According to ML-DFT (r2SCAN), Ir₅Si₃ (Pbam, #55) has a resistivity times mean free path along best axis of 17 ×10⁻¹⁶ Ω m².
At the ML-DFT (r2SCAN) level, Rb₃La₄Ge (Pmm2, #25) shows a resistivity times mean free path along best axis of 45 ×10⁻¹⁶ Ω m².
At the ML-r²SCAN+U level, EuPuI6 (R-3m) shows a resistivity times mean free path along best axis of 88 ×10⁻¹⁶ Ω m².
At the ML-DFT (r2SCAN) level, Nb₂La₂Si (C2/c, #15) shows a resistivity times mean free path along best axis of 22 ×10⁻¹⁶ Ω m².
At the ML-DFT (r2SCAN) level, Bi₁₁Pr₂La (Pmm2, #25) shows a resistivity times mean free path along best axis of 19 ×10⁻¹⁶ Ω m².
According to ML-DFT (r2SCAN), Ca2CuAu3Al4 (P-4m2) has a resistivity times mean free path along best axis of 10 ×10⁻¹⁶ Ω m².
According to ML-r²SCAN+rVV10, AlScSr₂N (P2₁/m, #11) has a resistivity times mean free path along best axis of 18 ×10⁻¹⁶ Ω m².
According to ML-DFT (r2SCAN), Hf2C (R-3m) has a resistivity times mean free path along best axis of 12 ×10⁻¹⁶ Ω m².